Estimates, from a fitted model

Columns: ML-estimated volume per atom [Å³]; ML-estimated point of fusion [K]; ML-estimated ΔH_f [eV/atom]; ML-estimated Debye temperature [K]
La$_{3.9}$Nd$_{0.1}$MgOs: 31 1051 -0.21 163
Sc$_4$Ge$_3$: 19.9 1833 -0.95 391
H$_4$C$_4$BrCl (space group P2$_1$/c, no. 14): 13.4 369 -0.04 198
BaSn$_{0.97}$Fe$_{0.03}$O$_3$: 13.8 2053 -2.57 506
Fe$_3$Bi$_2$Se$_2$: 20 970 -0.18 175
CaZrSiO$_5$: 12.6 1988 -3.53 565
HfF: 15.2 1740 -2.21 275
AgPSe: 22 927 -0.14 192
TiCs$_{24}$Ga$_4$I$_{14}$F$_4$: 45 791 -1.52 111
NbCuN$_3$: 11.3 1320 -0.25 429
Mg2Si2Te3H10O20: 9.7 887 -1.68 485
RbNaY$_2$F$_8$: 14.7 1181 -4.00 345
SmMgGe: 23 1686 -0.73 325
K$_4$TaN$_3$: 21 1095 -0.57 243
NdBiOF4: 14.3 1224 -3.22 286
Tm$_2$Co$_3$Si$_5$: 14.6 1736 -0.72 461